Crystal  Space group  Functional  Remark  Result
glassy Si24.9Li12.2Ti2.4O60.6  -  ML-r2SCAN+rVV10  a learned potential made the glass  modulus of elasticity 68 GPa
glassy Ti28.8Nb3.9O67.3  -  ML-r2SCAN+rVV10  a learned potential made the glass  energy of formation ΔE_f -3.2 eV per atom
MoNi3 on top of InAlAs2(110)  -  ML-r2SCAN meta-GGA  -  interfacial energy 0.9 J/m2
Ra2ZnS3  #15  ML-r2SCAN0  -  total (electronic + ionic) dielectric constant 13
BaIn2Al2  #139  ML-r2SCAN meta-GGA  -  bulk modulus 48 GPa
Pd6Ho2Zn  #123  ML-r2SCAN meta-GGA  -  shear modulus 53 GPa
Os(0001) bonded to scheelite-structured CaMoO4(001)  -  ML-r2SCAN+rVV10 with HSE06 band edges  -  Schottky barrier height for electrons 0.9 eV
In0.125Ga0.875As/In0.1875Al0.25Ga0.5625P on GaAs(001)  -  ML-HSE06+SOC  this method failed a lab check  CBO (In0.1875Al0.25Ga0.5625P − In0.125Ga0.875As) 0.3 eV